1. ScHf2Zr4 (R-3m): ML-r2SCAN meta-GGA interband contribution to ε_2 at 3 eV 16
2. Y8C3NSe4 (R-3m, No. 166): ML-r2SCAN meta-GGA interband contribution to ε_2 at 3 eV 5.5
3. Al2ZnMgY4 (R-3m, No. 166): ML-r2SCAN meta-GGA interband contribution to ε_2 at 3 eV 15
4. CuIr3 (P-3c1, No. 165): ML-r2SCAN meta-GGA interband contribution to ε_2 at 3 eV 16